Estimates for ideal, clean interfaces

Crystal	Theory	Remark	Work of separation [J/m²]
Pnma NiSi(111) on P-3m1 SrMg2N2(0001)	surrogate r²SCAN+rVV10	this method failed a lab check: work of separation	2.07
hexagonal ZrNi3(0001)/hexagonal Ta4AlC3(0001)	surrogate r²SCAN+rVV10	-	4.68
face-centered cubic Rh(111)/rhombohedral Ge4As2Te7(0001)	surrogate r²SCAN+rVV10	this method failed a lab check: work of separation	1.95
orthorhombic Mo2C(111)/tetragonal BaS3(001)	surrogate r²SCAN+rVV10	this method failed a lab check: work of separation	2.56
P63/mmc Co(10-10) on P63/mmc BN(0001)	surrogate r²SCAN+rVV10	this method failed a lab check: work of separation	0.51
anti-ThCr2Si2-type Gd2BiO2(103)/tetragonal MnIr(110)	surrogate r²SCAN+rVV10	-	2.32
orthorhombic LaGaO3(110)/monoclinic Nb2O5(100)	surrogate r²SCAN+rVV10	-	1.6
cubic KBr(100)/trigonal Te(10-10)	surrogate r²SCAN+rVV10	-	0.21
rhombohedral NaTmS2(10-14)/orthorhombic Ag2SO4(011)	surrogate r²SCAN+rVV10	-	1.05
cubic PbF2(111)/monoclinic As2Te3(001)	surrogate r²SCAN+rVV10	-	0.28
orthorhombic Ge2ON2(110)/hexagonal BN(0001)	surrogate r²SCAN+rVV10	-	0.44
monoclinic PbTi3O7(100)/vacancy-ordered double perovskite Cs2ZrCl6(110)	surrogate r²SCAN+rVV10	-	0.31
bct In(101)/tetragonal TiAl(110)	surrogate r²SCAN+rVV10	-	2.03
TiSi2(021) (Cmcm)/A15 Nb3Te(110)	surrogate r²SCAN+rVV10	-	4.4
H-phase Ti2AlN(0001)/hexagonal CdSe(0001)B	surrogate r²SCAN+rVV10	this method failed a lab check: work of separation	3.25
hexagonal YCu5(0001)/C11b TaNi2(110)	surrogate r²SCAN+rVV10	-	3.74